Surrogate-model predictions

surrogate HSE06 run on orthorhombic HfO2 (Pca21), Sn_Hf–Ti_Hf pair (remark: shallow levels aren't counted) finished: (-3/-1) defect level above the top of the valence band = 4.73 eV
ML-predicted HSE06 run on monoclinic ZrO2, C_Zr–Cr_i pair (remark: shallow levels aren't counted) finished: (-2/-1) defect level above the top of the valence band = 4.03 eV